# Output of a DFT surrogate for materials that may not exist

ML-r²SCAN+rVV10 with HSE06 band edges gives YN(100) on CdCN2(01-12) a ΔEv (YN relative to CdCN2) of 1.22 eV. ML-r²SCAN+rVV10 with HSE06 band edges predicts that trigonal La2O3(01-11) on SrZnF4(001) has a ΔEv (La2O3 relative to SrZnF4) of 3.20 eV. ML-r²SCAN+rVV10 with HSE06 band edges gives InSbS3(001) on BaAl2O4(0001) a ΔEv (InSbS3 relative to BaAl2O4) of 1.20 eV. ML-r²SCAN+rVV10 with HSE06 band edges gives F-43m YNiSb(110) on P213 RuSi(110), fit 4 a ΔEv (YNiSb relative to RuSi) of -0.19 eV. ML-r²SCAN+rVV10 with HSE06 band edges gives Cc BiScO3(010) on C2/c ZnSiO3(100), fit 2 a ΔEv (BiScO3 relative to ZnSiO3) of 0.95 eV. ML-r²SCAN+rVV10 with HSE06 band edges predicts that Fm-3m Li2Se(110) on F-43m GaAs(110) has a ΔEv (Li2Se relative to GaAs) of -1.73 eV. ML-r²SCAN+rVV10 with HSE06 band edges gives Cmc21 Al4CO4(110) on F-43m GaAs(111)B, fit 2 a ΔEv (Al4CO4 relative to GaAs) of -2.31 eV. ML-r²SCAN+rVV10 with HSE06 band edges predicts that La2Zr2O7(110) on ZrOS(100) has a ΔEv (La2Zr2O7 relative to ZrOS) of -1.65 eV. ML-r²SCAN+rVV10 with HSE06 band edges gives ZnAl2O4(111) on Cu2HgSiS4(110) a ΔEv (ZnAl2O4 relative to Cu2HgSiS4) of -1.56 eV. ML-r²SCAN+rVV10 with HSE06 band edges gives SrF2(111) on PtS(001) a ΔEv (SrF2 relative to PtS) of -3.63 eV. ML-r²SCAN+rVV10 with HSE06 band edges predicts that Ba2OTe(001) on RuGe(100) has a ΔEv (Ba2OTe relative to RuGe) of -1.12 eV. ML-r²SCAN+rVV10 with HSE06 band edges gives C2221 Y3TaO7(100) on R-3c Al2O3(0001) a ΔEv (Y3TaO7 relative to Al2O3) of 1.01 eV.